## Mo3Ge (space group Pm-3n)
ML-r2SCAN results
α_V/3 at room temperature: 6.4 ×10⁻⁶ K⁻¹

## CaB2 (space group P6/mmm)
ML-r2SCAN results
α_V/3 at room temperature: 8.9 ×10⁻⁶ K⁻¹

## ScCoNiAs2 (space group Pmmn)
ML-r2SCAN, quasi-harmonic to first order results
direction-averaged linear expansion coefficient α_L(300 K) computed with the r2SCAN functional: 13.0 ×10⁻⁶ K⁻¹

## Ta3Al5Ge3S2 (space group Cc)
ML-r2SCAN results
α_V/3 at room temperature: 8.7 ×10⁻⁶ K⁻¹